Values estimated by a neural network for real and hypothetical materials:

Compound  Space group  System  Functional  Remark  Result
CaZnTe₂  #115  -  ML-HSE06 with spin-orbit coupling  -  predicted band gap 2.3 eV
ThPtHg  P-421m  (210) surface  ML-r²SCAN+rVV10  -  work function Φ 3.6 eV
F-43m ZnSe(110) on F-43m YNiSb(110)  -  -  ML-r²SCAN+rVV10  this method failed a lab check  interface separation energy 1.1 J/m^2
Zr  #194  dilute Sr impurity  ML-r2SCAN  -  dissolution energy from the elemental solute 1.9 eV
R-3m Bi(01-15) on Fd-3m ZnRh2O4(110)  -  -  ML-r²SCAN+rVV10  this method failed a lab check  interface separation energy 1.8 J/m^2
MgCl₂ (0001) [P3̄m1]/PtGeSe (010) [Pca2₁] interface  -  -  ML-r²SCAN+rVV10  this method failed a lab check  interface separation energy 0.2 J/m^2
Ta₂Ni/F-terminated diamond (110)  -  -  ML-r²SCAN with HSE06 band edges  this method failed a lab check  n-type Schottky barrier 0.9 eV
amorphous Y95Pt5 oxide  -  -  ML-r²SCAN+rVV10  a learned potential made the glass  mass density (ρ) 5.3 g/cc
HfS₂ (0001) [P3̄m1]/Zr₃GeO₈ (001) [I4̄2m]  -  -  ML-r²SCAN+rVV10 with HSE06 band edges  -  valence band lineup (HfS₂ measured from Zr₃GeO₈) 1.8 eV
NbIrSi  P63/mmc  (20-21) surface  ML-r2SCAN  -  work function Φ 4.6 eV
ScAsO₄  #38  -  ML-r²SCAN+rVV10  -  Tr(κ_L)/3 of the isotopically pure material at 300 K (BTE, r2SCAN functional) 11 W m-1 K-1
MnCeCsO₃  #63  -  ML-r²SCAN+U  -  formation energy -2.6 eV/atom